Properties predicted by machine learning for known or invented materials.

formula	symmetry	system	method	remark	result
In5CuAg	Ibam	-	ML-DFT-r2SCAN	-	permittivity at 633 nm (ε2) 19
K3AsO4	C2/m, No. 12	-	ML-DFT-r2SCAN	-	transverse sound speed 2.4 km/s
Ba2AuScO4	P4/mmm	-	ML-r2SCAN shifted to the HSE06 gap	-	refractive index at long wavelengths 2.1
film of NaI(100) on TaNi2(110)	-	-	ML-r2SCAN+rVV10	-	shortest distance across 2.8 Å
Hf3Al4SiRu4Pt4	Pmmm, No. 47	-	ML-DFT-r2SCAN	-	rms Fermi velocity 5.4 ×10⁵ m/s
Ni2Mg5NaO8	R-3m, No. 166	-	ML-r2SCAN+U	-	absorption of a small sphere in water (400 to 700 nm) 3.7 μm²/μm³
GaYO3	Pnma, No. 62	Mg_Y center, Δμ at the growth limit of lowest defect ΔHf	ML-r2SCAN with HSE06 band edges	further charges may be stable	formation energy with Fermi level at valence band top (charge 0) 2.3 eV
OsAg2Al2C	Pbca, No. 61	-	ML-DFT-r2SCAN	-	vibrational free energy (600 K) -115 meV/atom